Surrogate-model predictions for materials that may not exist (not simulated directly).

At the ML-r2SCAN level, MnLaCuO2(BO3) (space group P4bm) shows an average electron effective mass of 0.9 m_0.
According to ML-r2SCAN+rVV10, Co4Pd3Si (space group Im-3m) has a shear modulus μ of 65 GPa.
According to ML-r2SCAN+U, Na3Cu2FeO6 (space group Fdd2) has an average electron effective mass of 1.9 m_0.
According to ML-r2SCAN+rVV10, bilayer TaSe2 (remark: this method failed a lab check) has a work of separation of 0.36 J/m2.